Learned estimates of DFT results for real and hypothetical materials (not calculations):

formula & space group & method & remark & result \\
\hline
CdSe$_{0.5625}$S$_{0.4375}$/AlSb$_{0.625}$As$_{0.375}$ heterostructure on a (001) GaSb substrate & - & ML-HSE06+SOC & this method failed a lab check & hole barrier from the first layer into the second -1.17 eV \\
BeCd$_3$In$_3$F$_{17}$ (beryllium cadmium indium fluoride) & Pmm2 & ML-HSE06 & - & estimated band gap 5.44 eV \\